These calculated values have been blurred a little, so none is exact

Calculations on a missing hafnium atom beside a Ti_Hf substitution in polar orthorhombic HfO2 with approximate HSE06 (remark: Ti_Hf–v_Hf(-4) may not be converged; Ti_Hf–v_Hf can rearrange into a lower defect) yield a depth of the -2/-4 level below the CBM of 4.21 eV. Calculations on a complex of substitutional S on the N site and the S_N substitutional defect at nearest-neighbour separation in wurtzite GaN with approximate HSE06 yield a binding energy with pair and constituents neutral of -0.68 eV. Calculations on a S_N substitution beside Hf substituting for Al in wurtzite AlN with approximate HSE06 yield an association energy for Hf_Al(0) + S_N(+1) → Hf_Al–S_N(+1) of 0.58 eV. With approximate r2SCAN, we obtain for Ca(i)^+2 in Al2O3 [C2/m] (θ-phase) a diffusion barrier (along [0 1 0]) of 1.12 eV. With approximate HSE06, we obtain for a complex of substitutional Sc on the Si site and an extra O atom between lattice sites at nearest-neighbour separation in 4H-SiC [P63mc] a binding energy for Sc_Si(-1) + O_i(-2) → Sc_Si–O_i(-3) of 0.36 eV. With approximate HSE06, we obtain for the nearest-neighbour pair of an empty Si lattice site and an extra H atom between lattice sites in alpha-quartz SiO2 [P3221] a binding energy (Fermi level at the valence band's top) of 1.5 eV.